Estimates, from a fitted model

For each compound: ML-estimated band gap energy [electronvolts]; ML-estimated atomic volume [Å³]; ML-estimated bulk modulus [GPa]
Hf$_{0.6}$Zr$_{0.4}$Ti$_{2}$N$_{4}$ | 1.0 10.3 250
SrMn(NO4)2 | 2.6 12.5 48
Ba$_{0.21}$Zn$_{0.79}$O | 3.4 13.7 110
Ag0.01BiAsTe2S | 0.46 28 41
VCoPr$_{2}$O$_{6}$ | 0.50 11.9 160
RbGd$_{2}$I$_{7}$ | 3.5 44 13
rhombohedral La$_{2}$SrO$_{4}$ (#161) | 5.1 16.7 90
Li$_{2}$KSb | 1.5 26 21